These calculated values have been blurred a little, so none is exact.

If approximate HSE is used for B hopping between interstitial positions in zincblende CdTe (+3 charge state), the resulting migration barrier for 3D percolation is 1.69 eV.
Modelling vacancy-mediated Cl diffusion on the O sublattice in garnet Al5Y3O12 (+1 charge state) (remark: At the highest saddle the closed shell isn't the lowest electronic state) with approximate r²SCAN, one finds that the migration barrier for 3D percolation is 4.16 eV.
Approximate HSE | vacancy-mediated As diffusion on the P sublattice in zincblende InP (-1 charge state) | migration barrier for 3D percolation | 2.0 eV
For Zn migration by the interstitial mechanism in HfZrO4 (Pc, ordered ferroelectric, charge +2), approximate HSE gives the [1 0 0] migration barrier as 1.48 eV.
Entry for Ca migration by the interstitial mechanism in InGaZnO4 (P2/m, ordered crystalline, charge +2): approximate HSE [0 1 0] migration barrier = 1.44 eV.
Going by approximate r²SCAN, the migration barrier for 3D percolation for Cl hopping between interstitial positions in tetragonal TiSrO3 (-1 charge state) should be about 1.56 eV.
For B hopping between interstitial positions in bixbyite Y2O3 (+3 charge state), the approximate HSE migration barrier for 3D percolation is about 2.57 eV.
The entry for Pt hopping between interstitial positions in α-quartz GeO2 (neutral) records the approximate r²SCAN [0 0 1] migration barrier as about 0.35 eV.
With the approximate r²SCAN functional, the migration barrier for 3D percolation for He hopping between interstitial positions in fluorite-type CoSi2 works out to 3.6 eV.
[approximate HSE] The (0 0 1) in-plane migration barrier for Cl hopping between interstitial positions in 4H-SiC (+1 charge state) is about 2.22 eV.
